Estimated by a model fitted to DFT

ZrOS (110) covered by CaZrO$_{3}$ (100) by ML-predicted r2SCAN+rVV10 -> ideal work of separation (W$_{sep}$) 2 J/m^2
Ca (111) on a VB (111) (CrB structure) substrate by ML-predicted r2SCAN+rVV10 (remark: this method has passed no lab check, and failed one on pairs that react) -> separation work 2.4 J/m^2
ferroelectric orthorhombic ZrO$_{2}$ (110) covered by K$_{3}$AuO (110) by ML-predicted r2SCAN+rVV10 -> ideal work of separation (W$_{sep}$) 1.1 J/m^2
Pt$_{3}$Si (11-1) covered by Ru$_{5}$Si$_{3}$ (010) by ML-predicted r2SCAN+rVV10 -> ideal work of separation (W$_{sep}$) 3.9 J/m^2